Estimates, from a fitted model

Columns: ML-estimated thermal conductivity [W/(m K)]; ML-estimated incompressibility [gigapascals]
Y$_{2}$Si$_{0.08}$Zr$_{1.92}$O$_{7}$: 2.09, 170
Cd$_{0.95}$Ni$_{0.05}$Te: 2.17, 40
In2Se5: 0.71, 23
Zr$_{2}$Hf$_{3}$O$_{10}$: 5.8, 180
Sm3Bi5Te3O18: 0.99, 75
ZnSnP$_{0.58}$As$_{1.42}$ [I$\bar{4}$2d]: 3.13, 64
VGeTe$_{3}$ [R$\bar{3}$]: 1.49, 37
Zn$_{3}$Tl$_{2}$Se$_{4}$: 0.82, 33
TaH$_{5}$: 18.7, 57
Ti$_{1.007}$SO: 4.63, 90
Na3ScCu3F12: 1.79, 50
CsGeTe$_{3}$: 0.59, 13
Bi$_{4}$Zn$_{2}$Mg$_{3}$Yb: 1.41, 41
platinum dibromide: 3.78, 19
Ti$_{0.71}$Hf$_{0.29}$N: 43.9, 290
Sr8Ge6Rh2S23: 1.03, 41
Ag12As4S13: 0.332, 29
LiMg$_{0.8}$Zn$_{0.2}$N: 5.6, 100
ScCoGe2O7: 4.06, 140
Ag2Tm4SnS2O7: 1.28, 110
PdBr: 8.1, 32
Sc$_{0.85}$Yb$_{0.15}$BO$_{3}$: 9.2, 160
Hf$_{0.98}$Zr$_{0.02}$C$_{0.97}$: 35.6, 240
InH2ClO2: 2.56, 40